Machine-learning estimates, not calculations

2H-WSe2 (P63/mmc), La on W's site next to Ta on W's site by estimated HSE06 -> binding energy (> 0 is attractive) for La_W²⁻ + Ta_W⁻ ⇌ (La_W–Ta_W)³⁻ -0.76 eV
β-silicon carbide, defect pair of interstitial sodium and beryllium at the silicon position by ML-HSE06 -> binding energy (> 0 is attractive) for Fermi level in the middle of the gap 1.62 eV
bixbyite indium(III) oxide, defect pair of an oxygen interstitial and silver at the indium position by ML-HSE06 -> binding energy (> 0 is attractive) for Fermi level at the conduction band minimum -0.01 eV
β-gallium(III) oxide, defect pair of tellurium at the oxygen position and tellurium at the oxygen position by ML-HSE06 -> binding energy (> 0 is attractive) for Te_O⁰ + Te_O²⁺ ⇌ (Te_O–Te_O)²⁺ 0.92 eV
monoclinic hafnia, defect pair of interstitial copper and fluorine at the oxygen position by estimated HSE06 -> binding energy (> 0 is attractive) for Fermi level at the conduction band minimum 1.06 eV
diamond (carbon), defect pair of interstitial chromium and a substitutional magnesium dopant by ML-estimated HSE06 -> binding energy (> 0 is attractive) for Mg_C²⁻ + Cr_i⁺ ⇌ (Mg_C–Cr_i)⁻ 3.92 eV
sinoite (disilicon dinitride oxide), defect pair of interstitial vanadium and a missing oxygen atom by ML-estimated HSE06 -> binding energy (> 0 is attractive) for v_O⁰ + vanadium_i²⁺ ⇌ (v_O–vanadium_i)²⁺ 1.24 eV
silicon (Si), defect pair of interstitial chromium and interstitial cobalt by ML-HSE06 -> binding energy (> 0 is attractive) for Fermi level at the valence band maximum -0.09 eV
α-quartz SiO2 (P3221), Ag on Si's site next to Zn on Si's site by estimated HSE06 -> binding energy (> 0 is attractive) for Ag_Si³⁻ + Zn_Si²⁻ ⇌ (Ag_Si–Zn_Si)⁵⁻ -2.68 eV
gallium nitride (GaN), defect pair of interstitial lithium and chlorine at the nitrogen position by ML-estimated HSE06 -> binding energy (> 0 is attractive) for neutral pair from neutral constituents 0.22 eV
2H-molybdenum disulphide (P6_3/mmc, no. 194), defect pair of interstitial potassium and carbon at the molybdenum position by surrogate HSE06 -> binding energy (> 0 is attractive) for neutral pair from neutral constituents 1.92 eV
zinc telluride (ZnTe), defect pair of fluorine at the tellurium position and boron at the zinc position by ML-estimated HSE06 -> binding energy (> 0 is attractive) for B_Zn⁻ + F_Te⁻ ⇌ (B_Zn–F_Te)²⁻ 0.68 eV
ZrSiO4 (I41/amd), P on Si's site next to Ti on Zr's site by ML-predicted HSE06 -> binding energy (> 0 is attractive) for P_Si⁻ + Ti_Zr²⁻ ⇌ (P_Si–Ti_Zr)³⁻ -0.03 eV
aluminum nitride (AlN), defect pair of iron at the aluminum position and antisite aluminum on the nitrogen sublattice by ML-predicted HSE06 -> binding energy (> 0 is attractive) for Al_N⁰ + Fe_Al⁻ ⇌ (Al_N–Fe_Al)⁻ 1.9 eV
m-zirconium dioxide, defect pair of phosphorus at the oxygen position and germanium at the zirconium position by estimated HSE06 -> binding energy (> 0 is attractive) for Ge_Zr²⁻ + P_O⁻ ⇌ (Ge_Zr–P_O)³⁻ 0.11 eV
zinc oxide (ZnO), defect pair of interstitial fluorine and magnesium at the zinc position by ML-HSE06 -> binding energy (> 0 is attractive) for Mg_Zn⁰ + F_i⁻ ⇌ (Mg_Zn–F_i)⁻ 0.3 eV
β-silicon nitride, defect pair of zirconium at the silicon position and oxygen at the nitrogen position by ML-estimated HSE06 -> binding energy (> 0 is attractive) for neutral pair from neutral constituents 1.13 eV
tetragonal tin monoxide, defect pair of tantalum at the tin position and antimony at the tin position by ML-predicted HSE06 -> binding energy (> 0 is attractive) for Fermi level at the valence band maximum -0.16 eV
zinc-blende GaP (F-43m), Ca on Ga's site next to O on P's site by ML-HSE06 -> binding energy (> 0 is attractive) for Ca_Ga⁻ + O_P⁻ ⇌ (Ca_Ga–O_P)²⁻ 0.8 eV
rutile germania (P4_2/mnm, no. 136), defect pair of scandium at the germanium position and lutetium at the germanium position by ML-HSE06 -> binding energy (> 0 is attractive) for Lu_Ge⁻ + Sc_Ge⁻ ⇌ (Lu_Ge–Sc_Ge)²⁻ -0.38 eV